Surrogate-model predictions

We ran ML-predicted DFT-HSE06 on Zr_In–Sb_In in bixbyite indium oxide [Ia-3, No. 206] and found that its binding energy (positive if they attract) (Sb_In(+2) + Zr_In(+1) → Sb_In–Zr_In(+3)) is -0.62 eV.
We ran estimated DFT-HSE06 on Fe_Al–C_N in wurtzite aluminum nitride and found that its binding energy (positive if they attract) (C_N(-1) + Fe_Al(0) → C_N–Fe_Al(-1)) is 0.36 eV.